# Surrogate-model predictions

Ba5B4O10F2 (space group P-43n)
functional: ML-HSE06
predicted electronic band gap: 5.92 eV

La₄Ti₃O₁₂(101̄4) (R3̄)/Sr₃Ge₂O₇(100) (Cmcm) heterointerface
functional: ML-r2SCAN+rVV10 with HSE06 band edges
hole barrier from La₄Ti₃O₁₂ into Sr₃Ge₂O₇: -0.05 eV